amorphous Si₀.₇₄Ta₀.₁₈Y₀.₀₈O₁.₀₂₅N₀.₆₈₃ / ML-r2SCAN meta-GGA (remark: a learned potential made the glass) / energy of formation: -2.1 eV/atom
amorphous As69La31 oxide / ML-r2SCAN meta-GGA (remark: a learned potential made the glass) / energy of formation: -2.4 eV/atom
amorphous Sb₃₃Ga₂Si₈Se₅₇ / ML-r2SCAN+D3 (remark: a learned potential made the glass) / energy of formation: -0.2 eV/atom
amorphous Sb59La22Sc19 oxynitride with 20% N / ML-r2SCAN meta-GGA (remark: a learned potential made the glass) / energy of formation: -2.1 eV/atom
amorphous Ge₂₇Si₉As₄Se₄₃S₁₇ / ML-r2SCAN+D3 (remark: a learned potential made the glass) / energy of formation: -0.2 eV/atom
amorphous Si₀.₃₈Ta₀.₃₃La₀.₂₉O₁.₂₇₆N₀.₄₉₆ / ML-r2SCAN meta-GGA (remark: a learned potential made the glass) / energy of formation: -2.6 eV/atom
amorphous Ta₀.₅₃Si₀.₄₇O₁.₁₅₆N₀.₇₃₉ / ML-r2SCAN meta-GGA (remark: a learned potential made the glass) / energy of formation: -2.1 eV/atom
amorphous Si₁₇Sb₁₁S₇₂ / ML-r2SCAN+D3 (remark: a learned potential made the glass) / energy of formation: -0.4 eV/atom
amorphous Si₁₆Ga₁₂Te₅₉Se₁₃ / ML-r2SCAN+D3 (remark: a learned potential made the glass) / energy of formation: -0.1 eV/atom
amorphous 41.8Al₂O₃–51.1SrO–7.1SiO₂ (mol%) / ML-r2SCAN meta-GGA (remark: a learned potential made the glass) / energy of formation: -3.2 eV/atom
amorphous 39.8Y₂O₃–43.8SiO₂–16.4Ta₂O₅ (mol%) / ML-r2SCAN meta-GGA (remark: a learned potential made the glass) / energy of formation: -3.4 eV/atom
amorphous Ga24As10S66 / ML-r2SCAN+D3 (remark: a learned potential made the glass) / energy of formation: -0.4 eV/atom
amorphous Ge48Sb12S40 / ML-r2SCAN+D3 (remark: a learned potential made the glass) / energy of formation: -0.1 eV/atom
amorphous La₀.₅₇Ga₀.₄₃O₁.₀₉₁N₀.₂₇₃ / ML-r2SCAN meta-GGA (remark: a learned potential made the glass) / energy of formation: -2.6 eV/atom
amorphous Ge₄₂Al₉Se₃₂Te₁₇ / ML-r2SCAN+D3 (remark: a learned potential made the glass) / energy of formation: -0.2 eV/atom
amorphous 41.4SiO₂–40.2MgO–18.3Ta₂O₅ (mol%) / ML-r2SCAN meta-GGA (remark: a learned potential made the glass) / energy of formation: -2.9 eV/atom
amorphous Si₀.₈₉Ta₀.₁₁O₁.₁₃₇N₀.₆₁₂ / ML-r2SCAN meta-GGA (remark: a learned potential made the glass) / energy of formation: -2.1 eV/atom
amorphous Ga27Se73 / ML-r2SCAN+D3 (remark: a learned potential made the glass) / energy of formation: -0.3 eV/atom
amorphous Si₀.₄₂La₀.₃₄Sc₀.₂₄O₁.₂₄₄N₀.₃₁₁ / ML-r2SCAN meta-GGA (remark: a learned potential made the glass) / energy of formation: -3.0 eV/atom
amorphous Ga₀.₈₃Ta₀.₁₇O₁.₄₅₄N₀.₁₄₄ / ML-r2SCAN meta-GGA (remark: a learned potential made the glass) / energy of formation: -2.2 eV/atom
amorphous 86.9Ga₂O₃–13.1TiO₂ (mol%) / ML-r2SCAN meta-GGA (remark: a learned potential made the glass) / energy of formation: -2.3 eV/atom
amorphous Sb₄₂As₂₃Se₂₅S₁₀ / ML-r2SCAN+D3 (remark: a learned potential made the glass) / energy of formation: 0.0 eV/atom
amorphous As₃₃Sb₁₇Si₁₇Te₃₃ / ML-r2SCAN+D3 (remark: a learned potential made the glass) / energy of formation: 0.1 eV/atom
amorphous As₄₃Sb₈Se₂₂Te₂₇ / ML-r2SCAN+D3 (remark: a learned potential made the glass) / energy of formation: 0.0 eV/atom
amorphous Si₃₄Ge₂₀Se₄₆ / ML-r2SCAN+D3 (remark: a learned potential made the glass) / energy of formation: -0.2 eV/atom
amorphous Si81La19 oxynitride with 38% N / ML-r2SCAN meta-GGA (remark: a learned potential made the glass) / energy of formation: -2.3 eV/atom
amorphous Ge₀.₈₂Ta₀.₁₈O₁.₉₃₇N₀.₁₀₂ / ML-r2SCAN meta-GGA (remark: a learned potential made the glass) / energy of formation: -2.2 eV/atom
amorphous 41.4Al₂O₃–43.8SiO₂–14.8La₂O₃ (mol%) / ML-r2SCAN meta-GGA (remark: a learned potential made the glass) / energy of formation: -3.2 eV/atom
amorphous Si₀.₆₄Mg₀.₃₆O₁.₀₃₆N₀.₄₀₃ / ML-r2SCAN meta-GGA (remark: a learned potential made the glass) / energy of formation: -2.3 eV/atom
amorphous Si₀.₈₄Ta₀.₀₉Al₀.₀₇O₁.₁₃₄N₀.₅₈₄ / ML-r2SCAN meta-GGA (remark: a learned potential made the glass) / energy of formation: -2.2 eV/atom
amorphous Si21Ge5Te41Se33 / ML-r2SCAN+D3 (remark: a learned potential made the glass) / energy of formation: -0.1 eV/atom
amorphous Ge78Sc9Sr8Ti5 oxide / ML-r2SCAN meta-GGA (remark: a learned potential made the glass) / energy of formation: -2.3 eV/atom